monoclinic Ga$_{4}$GeTe$_{7}$ (Pc) was studied in ML-r²SCAN, where its C$_{44}$ equals 14.5 GPa. Ca3Fe2Co3Rh (P4/mmm) was studied in ML-r²SCAN, where its C$_{44}$ equals 33.4 GPa. triclinic CdO$_{28}$Si$_{8}$TcY$_{6}$ (P1) was studied in ML-r²SCAN, where its C$_{44}$ equals 56.9 GPa. Within ML-r²SCAN, Sc3CoMg2 (Cmmm) is found to have a C$_{44}$ of 53.3 GPa. Within ML-r²SCAN, monoclinic Cu$_{4}$Y (C2/m) is found to have a C$_{44}$ of 35.8 GPa. Within ML-r²SCAN, orthorhombic CGeMo$_{2}$Pr$_{2}$ (Immm) is found to have a C$_{44}$ of 38.4 GPa. Within ML-r²SCAN, HfPt2Sn2 (P3m1) is found to have a C$_{44}$ of 34.7 GPa. Within ML-r2SCAN+U, Ni11Os4O26 (P-1) is found to have a C$_{44}$ of 74.2 GPa. Within ML-r²SCAN, tetragonal SiTi$_{2}$ (I4/mmm) is found to have a C$_{44}$ of 85.5 GPa. Within ML-r²SCAN, orthorhombic Co$_{2}$NbSb$_{2}$Y (Pmn2$_{1}$) is found to have a C$_{44}$ of 70.8 GPa. rhombohedral AlCaPd$_{4}$Zn$_{2}$ (R-3m) was studied in ML-r²SCAN, where its C$_{44}$ equals 19.4 GPa. rhombohedral AlB$_{2}$O$_{6}$Tl (R-3) was studied in ML-r²SCAN, where its C$_{44}$ equals 73.3 GPa. Within ML-r²SCAN, hexagonal Al$_{7}$CrGa$_{4}$ (P6$_{3}$/m) is found to have a C$_{44}$ of 30.9 GPa. triclinic Bi$_{3}$MnO$_{16}$Zr$_{4}$ (P1) was studied in ML-r²SCAN, where its C$_{44}$ equals 56.7 GPa. Within ML-r²SCAN, USi2SbAs2Se6 (P21) is found to have a C$_{44}$ of 14.1 GPa. rhombohedral Ho$_{3}$KS$_{6}$Tl$_{2}$ (R-3m) was studied in ML-r2SCAN+rVV10, where its C$_{44}$ equals 27.5 GPa. Hg(OH)Cl (P212121) was studied in ML-r²SCAN, where its C$_{44}$ equals 11.2 GPa. Co6Fe7 (Fmm2) was studied in ML-r²SCAN, where its C$_{44}$ equals 92.6 GPa. tetragonal Hf$_{2}$Pt$_{9}$Sc (P4/mmm) was studied in ML-r²SCAN, where its C$_{44}$ equals 135.7 GPa. Within ML-r²SCAN, HfCuSn (P63mc) is found to have a C$_{44}$ of 72.4 GPa. trigonal AlBeLiSc$_{2}$Te$_{6}$ (P3m1) was studied in ML-r2SCAN+rVV10 and r2SCAN, where its C$_{44}$ equals 12.8 GPa. Within ML-r²SCAN, CuAl<sub>2</sub>O<sub>3</sub>(OH) (P2<sub>1</sub>/m) is found to have a C$_{44}$ of 50.8 GPa. Within ML-r2SCAN+U, orthorhombic Mn$_{2}$NbO$_{16}$S$_{4}$Sb (Pmn2$_{1}$) is found to have a C$_{44}$ of 26.7 GPa. Within ML-r²SCAN, ScRh4Ga3 (R-3m) is found to have a C$_{44}$ of 71.0 GPa. monoclinic S$_{16}$SrZn$_{15}$ (P2$_{1}$) was studied in ML-r2SCAN+rVV10 and r2SCAN, where its C$_{44}$ equals 28.9 GPa. orthorhombic Ac$_{2}$As$_{4}$Rh$_{5}$ (Fmmm) was studied in ML-r²SCAN, where its C$_{44}$ equals 51.6 GPa. monoclinic OsZn$_{4}$ (C2/c) was studied in ML-r²SCAN, where its C$_{44}$ equals 67.3 GPa. cubic STeTl (F-43m) was studied in ML-r²SCAN, where its C$_{44}$ equals 4.7 GPa. Within ML-r²SCAN, rhombohedral Ir$_{2}$La$_{6}$PdRu (R3) is found to have a C$_{44}$ of 19.0 GPa. cubic MgTiZnZr (F-43m) was studied in ML-r²SCAN, where its C$_{44}$ equals 73.2 GPa. monoclinic Ag$_{3}$AlPt$_{6}$Se$_{11}$Sr (Pm) was studied in ML-r²SCAN, where its C$_{44}$ equals 23.5 GPa. tetragonal Ag$_{2}$MgSe$_{4}$Sn (I-42m) was studied in ML-r2SCAN+rVV10 and r2SCAN, where its C$_{44}$ equals 14.4 GPa.